Compound; Space group; Functional; Remark; Highest Γ-point phonon frequency [cm-1]
hexagonal TlLaTe2; P63/mmc, hexagonal; ML-r2SCAN+rVV10; without LO-TO splitting; 139
monoclinic Mg2NbO(PO4)2F; P21, monoclinic; ML-r2SCAN; without LO-TO splitting; 1189
BaSnSb2; P21/m; ML-r2SCAN+rVV10; without LO-TO splitting; 185
cubic Mg5Sn3P6Te2; I-43m, cubic; ML-r2SCAN+rVV10; without LO-TO splitting; 369
rhombohedral RhSeI; R3m, rhombohedral; ML-HSE06+D3; without LO-TO splitting; 258
monoclinic Sr2TbSbO6; C2/m, monoclinic; ML-r2SCAN; without LO-TO splitting; 752
orthorhombic Lu4TaNb3O16; Pccn, orthorhombic; ML-r2SCAN; without LO-TO splitting; 864
ErCrO3; Pnma; ML-r2SCAN; without LO-TO splitting; 700